Values estimated by a neural network for known or invented materials (not calculations)

crystal  method  minimum interfacial distance [Å]
pyrochlore La2Zr2O7(110)/chalcopyrite AgInTe2(001)  ML-r2SCAN+rVV10  2.0
P63/mmc La(0001) on F-43m InAs(110)  ML-r2SCAN+rVV10  2.9
cubic SrTe(100)/cubic Nb3Al2C(100)  ML-r2SCAN+rVV10  2.6
P-3m1 MgCl2(0001) on Pnma SrCO3(001)  ML-r2SCAN+rVV10  3.1
fcc Pb(100)/MAX-phase V2GaC(0001)  ML-r2SCAN+rVV10  2.8
tetragonal Ga2AsP(001) [zincblende (100)]/rhombohedral NaHF2(11-20)  ML-r2SCAN+rVV10  2.0
Fm-3m SrO(100) on P-43m Cu3NbSe4(110)  ML-r2SCAN+rVV10  1.8
cubic SrHg(110)/monoclinic Cu2GeS3(010)  ML-r2SCAN+rVV10  2.8